Estimates for ideal, clean interfaces

compound & functional & remark & W$_{sep}$ [J m⁻²] \\
\hline
WC-type MoP(0001)/cubic PbSe(100) stack & ML-r2SCAN+rVV10 & this method failed a lab check: work of separation & 2.7 \\
β-WP$_2$(010)/tetragonal Ba$_4$As$_2$O(101) stack & ML-r2SCAN+rVV10 & this method failed a lab check: work of separation & 1 \\
rhombohedral Pt$_2$Te$_3$(0001)/orthorhombic YSi(001) stack & ML-r2SCAN+rVV10 & - & 1 \\
I4/mmm Gd2BiO2(001) on I4/mmm TiAl3(001) & ML-r2SCAN+rVV10 & - & 3.1 \\
pyrochlore Bi$_2$Ir$_2$O$_7$(111)/trigonal SrZn$_2$P$_2$(0001) stack & ML-r2SCAN+rVV10 & this method failed a lab check: work of separation & 1.5 \\
cubic RuAl(110)/cubic AlAs(100) stack & ML-r2SCAN+rVV10 & this method failed a lab check: work of separation & 2.6 \\
cubic AlAs(110)/orthorhombic Pb$_2$OClF(010) stack & ML-r2SCAN+rVV10 & - & 0.7 \\
Fd-3m YNi2(110) on Pm-3m SmRh(100) & ML-r2SCAN+rVV10 & - & 4 \\
trigonal MgCl$_2$(0001)/rhombohedral ZnPdF$_6$(0001) stack & ML-r2SCAN+rVV10 & - & 0.2 \\
fcc Th(111)/trigonal HfTe$_2$(0001) stack & ML-r2SCAN+rVV10 & - & 1.3 \\
Pm-3m ScPd3(111) on P3121 GaAsO4(0001) & ML-r2SCAN+rVV10 & this method failed a lab check: work of separation & 2 \\
hexagonal C(0001)/rhombohedral MgTiO$_3$(0001) stack & ML-r2SCAN+rVV10 & this method failed a lab check: work of separation & 0.4 \\
cubic AuZn(111)/NaTl-type LiGa(111) stack & ML-r2SCAN+rVV10 & - & 2.3 \\
tetragonal Ta$_2$Se(001)/cubic YPt$_3$(100) stack & ML-r2SCAN+rVV10 & - & 1.5 \\
monoclinic BiO$_2$(100)/tetragonal HfO$_2$(100) stack & ML-r2SCAN+rVV10 & - & 1.2 \\
Sr(111) on Ta$_2$B(101) & ML-r2SCAN+rVV10 & this method has passed no lab check, and failed one on pairs that react & 2.1 \\
monoclinic TaTe$_2$(20$\bar{1}$)/orthorhombic PbO(100) stack & ML-r2SCAN+rVV10 & this method failed a lab check: work of separation & 0.3 \\
L21 Co$_2$MnAl(111)/tetragonal BaNb$_4$O$_6$(001) stack & ML-r2SCAN+rVV10 & - & 2.4 \\
Ag(111) on Si-ended RuSi(111) (caesium chloride structure) & ML-r2SCAN+rVV10 & this method has passed no lab check, and failed one on pairs that react & 2.3 \\
orthorhombic Pd$_3$B(001)/tetragonal Ga$_2$AsP(100) [zincblende (110)] stack & ML-r2SCAN+rVV10 & this method failed a lab check: work of separation & 2 \\
monoclinic Pd$_5$B$_2$(201)/orthorhombic GeSe(100) stack & ML-r2SCAN+rVV10 & this method failed a lab check: work of separation & 1.5 \\
cubic V$_3$Sn(100)/tetragonal ZnGeP$_2$(100) stack & ML-r2SCAN+rVV10 & this method failed a lab check: work of separation & 2.8 \\
Fm-3m Ag(110) on Fm-3m HoAs(100) & ML-r2SCAN+rVV10 & - & 1.4 \\
Pnnm CuSe2(001) on I4/mmm Dy2O2Te(101) & ML-r2SCAN+rVV10 & this method failed a lab check: work of separation & 0.7 \\
antiperovskite Sr$_3$BiN(110)/cubic BaZrO$_3$(110) stack & ML-r2SCAN+rVV10 & - & 0.7 \\
cubic Lu$_2$O$_3$(110)/cubic Sc$_2$O$_3$(110) stack & ML-r2SCAN+rVV10 & - & 2.9 \\
orthorhombic V$_6$Si$_5$(010)/bcc Li(100) stack & ML-r2SCAN+rVV10 & - & 2.1 \\
Pm-3n Mo3Ge(110) on Cmcm ScSi(010) & ML-r2SCAN+rVV10 & - & 3.7 \\
body-centered tetragonal In(001)/tetragonal Sr$_2$ZnN$_2$(110) stack & ML-r2SCAN+rVV10 & this method failed a lab check: work of separation & 1.1 \\
hexagonal Tm(0001)/fluorite-type PtIn$_2$(111) stack & ML-r2SCAN+rVV10 & - & 2.8 \\
rhombohedral LaCuO$_3$(01$\bar{1}$2)/scheelite CaWO$_4$(001) stack & ML-r2SCAN+rVV10 & this method failed a lab check: work of separation & 1.1 \\
Pnnm Zr2Se(010) on P63/mmc Co(10-10) & ML-r2SCAN+rVV10 & - & 3.6 \\